Estimates, from a fitted model

Columns: ML-estimated smallest direct gap [eV]; ML-estimated Debye characteristic temperature [kelvin]; ML-estimated formation enthalpy [eV/atom]; ML-estimated bulk modulus [GPa]
AgFeBr$_{3}$: 2.39, 140, -0.69, 21
Cs$_{0.05}$Rb$_{1.95}$PdC$_{2}$ (space group No. 164): 2.75, 190, -0.03, 31
Ge$_{0.33}$Sn$_{0.67}$S: 1.37, 230, -0.49, 38
Co$_{2}$O$_{3}$: 1.92, 620, -1.3, 240
Fe$_{1.41}$V$_{0.59}$O$_{3}$ (space group No. 167): 1.49, 520, -2.0, 170
WSe$_{0.84}$S$_{1.16}$ (space group No. 194): 1.84, 240, -0.8, 56
Rb$_{6}$Fe$_{2}$O$_{5}$: 2.58, 210, -1.5, 35
Ge0.89Sn0.11O: 2.90, 330, -1.4, 44